# Output of a DFT surrogate (not calculations)

## OPPrZn (R-3m)
ML-HSE06 results
reflectance below the gap: 0.213

## YAg3Se3 (yttrium silver selenide) (R-3)
ML-r2SCAN results
reflectance below the gap: 0.238

## BaI2O13Pt2Rb2 (Pc)
ML-HSE06 results
reflectance below the gap: 0.097

## CaFe4MoO21W4 (C2221)
ML-r2SCAN+U and PBEsol+U results
reflectance below the gap: 0.171

## YWO4 (C2)
ML-HSE06 results
reflectance below the gap: 0.152

## MnTiO4 (manganese titanium oxide) (Cmmm)
ML-HSE06 results
reflectance below the gap: 0.204

## 1:2 ordered perovskite Ba3CoNb2O9
ML-r2SCAN+U and HSE06 results
reflectance below the gap: 0.133

## F3NaO2PbS (P21/m)
ML-r2SCAN results
reflectance below the gap: 0.0650

## Ba3CaPdS6 (barium calcium palladium sulfide) (R-3c)
ML-HSE06 results
reflectance below the gap: 0.181

## Sr5Ca4MgTe10 (strontium calcium magnesium telluride) (R-3m)
ML-r2SCAN results
reflectance below the gap: 0.169

## HO6PTeZn (P21)
ML-HSE06 results
reflectance below the gap: 0.083

## In2Li2Se6Si (P-1)
ML-r2SCAN results
reflectance below the gap: 0.161

## Ca4CoGe4O14Zn (P21)
ML-HSE06 results
reflectance below the gap: 0.075

## Ga2O6SiSr (P21/c)
ML-r2SCAN and HSE06 results
reflectance below the gap: 0.070

## Sr4CoO6 (strontium cobalt oxide) (R-3c)
ML-r2SCAN+U and HSE06 results
reflectance below the gap: 0.125

## TiMo3Te8 (P-6m2)
ML-PBEsol+U results
reflectance below the gap: 0.384

## TlCoF3 (thallium cobalt fluoride) (P63/mmc)
ML-HSE06 results
reflectance below the gap: 0.075

## In27AsP26 (F-43m)
ML-HSE06 results
reflectance below the gap: 0.251

## C22H20CuN4O6 (P-1)
ML-r2SCAN+U results
reflectance below the gap: 0.072

## As2Ca2O9Ti (Cc)
ML-r2SCAN results
reflectance below the gap: 0.103

## CsH (cesium hydride) (Fm-3m)
ML-HSE06 results
reflectance below the gap: 0.068

## Ag2ZnMnO4 (P2/m)
ML-HSE06 results
reflectance below the gap: 0.193

## BaLaBi2S6 (barium lanthanum bismuth sulfide) (P21/c)
ML-HSE06 results
reflectance below the gap: 0.235